- 1L phosphorene in contact with osmium(0001): ML-r2SCAN+rVV10 with HSE06 band edges (remark: this method failed a lab check) electron barrier 0.45 eV
- 1L molybdenum ditelluride in contact with tantalum disulfide: ML-r2SCAN+rVV10 with HSE06 band edges (remark: this method failed a lab check) electron barrier 1.43 eV
- 1L bismuth selenide in contact with palladium(111): ML-r2SCAN+rVV10 with HSE06 band edges (remark: this method failed a lab check) electron barrier -0.49 eV
- monolayer MoSi2N4 on As(01-12): ML-r2SCAN+rVV10 with HSE06 band edges (remark: this method failed a lab check) electron barrier 0.78 eV
- 1L tungsten diselenide in contact with cobalt disilicide (111): ML-r2SCAN+rVV10 with HSE06 band edges (remark: this method failed a lab check) electron barrier 1.49 eV
- 1L WSi2N4 in contact with tantalum carbide (100): ML-r2SCAN+rVV10 with HSE06 band edges (remark: this method failed a lab check) electron barrier 0.39 eV
- 1L h-BN in contact with tantalum carbide (100): ML-r2SCAN+rVV10 with HSE06 band edges (remark: this method failed a lab check) electron barrier 2.00 eV
- 1L WSi2N4 in contact with cobalt(10-10): ML-r2SCAN+rVV10 with HSE06 band edges (remark: this method failed a lab check) electron barrier 0.54 eV
- 1L bismuth telluride in contact with lead(100): ML-r2SCAN+rVV10 with HSE06 band edges (remark: this method failed a lab check) electron barrier -0.73 eV
- monolayer PdS2 on NbSe2: ML-r2SCAN+rVV10 with HSE06 band edges (remark: this method failed a lab check) electron barrier 1.49 eV
- 1L antimonene in contact with Nb2CS2: ML-r2SCAN+rVV10 with HSE06 band edges (remark: this method failed a lab check) electron barrier 1.59 eV
- 1L tin monosulfide in contact with titanium nitride (110): ML-r2SCAN+rVV10 with HSE06 band edges (remark: this method failed a lab check) electron barrier 1.05 eV
- 1L α-In2Se3 (tetrahedral indium down) in contact with titanium disulfide: ML-r2SCAN+rVV10 with HSE06 band edges (remark: this method failed a lab check) electron barrier 1.35 eV
- monolayer PtS2 on NiTe2: ML-r2SCAN+rVV10 with HSE06 band edges (remark: this method failed a lab check) electron barrier 0.68 eV
- monolayer PbI2 on Mo(100): ML-r2SCAN+rVV10 with HSE06 band edges (remark: this method failed a lab check) electron barrier 1.17 eV
- 1L zirconium trisulfide in contact with zirconium silicon telluride: ML-r2SCAN+rVV10 with HSE06 band edges (remark: this method failed a lab check) electron barrier 0.29 eV
- 1L gallium selenide in contact with arsenic(01-12): ML-r2SCAN+rVV10 with HSE06 band edges (remark: this method failed a lab check) electron barrier 1.06 eV
- monolayer ZrS2 on AuAl2(111): ML-r2SCAN+rVV10 with HSE06 band edges (remark: this method failed a lab check) electron barrier 0.36 eV
- 1L tin monosulfide in contact with scandium(10-10): ML-r2SCAN+rVV10 with HSE06 band edges (remark: this method failed a lab check) electron barrier 0.80 eV
- 1L α-In2Se3 (tetrahedral indium down) in contact with bismuth(0001): ML-r2SCAN+rVV10 with HSE06 band edges (remark: this method failed a lab check) electron barrier 0.32 eV
- 1L lead iodide in contact with copper(100): ML-r2SCAN+rVV10 with HSE06 band edges (remark: this method failed a lab check) electron barrier -0.16 eV
- 1L bismuth oxyiodide in contact with zirconium ditelluride: ML-r2SCAN+rVV10 with HSE06 band edges (remark: this method failed a lab check) electron barrier 0.18 eV
- monolayer MoSSe (S side down) on In(001): ML-r2SCAN+rVV10 with HSE06 band edges (remark: this method failed a lab check) electron barrier 0.26 eV
- monolayer α-In2Se3 (tetrahedral In down) on PdBi2: ML-r2SCAN+rVV10 with HSE06 band edges (remark: this method failed a lab check) electron barrier 0.13 eV